Surrogate-model predictions

Crystal	Method	Remark	Work of separation [J/m^2]
α-Pt2Si(100) on top of TiSi2(001) (Cmcm)	ML-estimated r²SCAN+rVV10	-	2.88
orthorhombic YGe(010) on top of orthorhombic Ni3B(010)	ML-estimated r²SCAN+rVV10	-	3.97
hexagonal NiSb(10-10) on top of cubic LaRu2(100)	ML-estimated r²SCAN+rVV10	-	2.65
Pm-3m MgPd(110) on I-42d AgGaTe2(101)	ML-estimated r²SCAN+rVV10	this method failed a lab check: work of separation	1.31
cubic ZrN(100) on top of trigonal CaMg2Bi2(10-11)	ML-estimated r²SCAN+rVV10	this method failed a lab check: work of separation	0.85
cubic ThN(100) on top of pyrochlore Ca2Ta2O7(100)	ML-estimated r²SCAN+rVV10	this method failed a lab check: work of separation	1.65
Fm-3m NbN(100) on Pm-3m NbIr3(100)	ML-estimated r²SCAN+rVV10	-	3.86
orthorhombic YCuS2(100) on top of cubic Ge(100)	ML-estimated r²SCAN+rVV10	-	0.89
cubic InP(111)B on top of rhombohedral Ca2PI(0001)	ML-estimated r²SCAN+rVV10	-	0.26
tetragonal WSi2(001) on top of orthorhombic CaCl2(100)	ML-estimated r²SCAN+rVV10	this method failed a lab check: work of separation	0.45
hexagonal NiSb(0001) on top of tetragonal Sr4As2O(110)	ML-estimated r²SCAN+rVV10	this method failed a lab check: work of separation	1.6
rock-salt ThP(100) on top of bcc Li(100)	ML-estimated r²SCAN+rVV10	-	1.06
orthorhombic ZrPtGe(100) on top of oP10-CrB4(101)	ML-estimated r²SCAN+rVV10	-	4.13
orthorhombic HfSi2(021) on top of perovskite YScO3(100)	ML-estimated r²SCAN+rVV10	this method failed a lab check: work of separation	1.31
I4/mmm Sr4P2O(001) on Pn-3m SiC2N4(100)	ML-estimated r²SCAN+rVV10	-	0.81
η′-Cu6Sn5(110) on top of B2 VTc(100)	ML-estimated r²SCAN+rVV10	-	3.74
Pm-3m TiRe(110) on P-3m1 Ag2F(01-11)	ML-estimated r²SCAN+rVV10	-	3.03
C2/m TaTe2(20-1) on Imm2 Cu2GeTe3(101)	ML-estimated r²SCAN+rVV10	-	0.48
tetragonal NbP(001) on top of face-centered cubic Ag(100)	ML-estimated r²SCAN+rVV10	-	2.92
WC-type MoP(0001) on top of hexagonal Ho(10-11)	ML-estimated r²SCAN+rVV10	-	3.94
cubic AuZn(110) on top of hexagonal NiSb(10-11)	ML-estimated r²SCAN+rVV10	-	2.27
olivine-type BeAl2O4(101) on top of orthorhombic Ta3N5(110)	ML-estimated r²SCAN+rVV10	-	2.04
P6/mmm SrPd5(0001) on Cmc21 Si2N2O(110)	ML-estimated r²SCAN+rVV10	this method failed a lab check: work of separation	2.1
R3m NiS(11-20) on Pm-3n Cr3Si(100)	ML-estimated r²SCAN+rVV10	-	3.04